These calculated values have been blurred a little, so none is exact

Calculations on an Al_Si-Pt_Si pair in diamond cubic elemental silicon [Fd-3m] with approximate DFT-HSE06 yield a charge-state transition level (−/0) referenced to the VBM of 0.28 eV.
Calculations on Fe on Ga's site next to Li on Ga's site in wurtzite GaN [P63mc] with approximate DFT-HSE06 yield a charge-state transition level (−/0) referenced to the VBM of 0.76 eV.